These calculated values have been blurred a little, so none is exact

crystal; case; theory; trap level Et − Ev (−/2−) [eV]
ferroelectric orthorhombic hafnium oxide; Ti–Sc defect pair (TiHf–ScHf); approximate HSE06; 3.89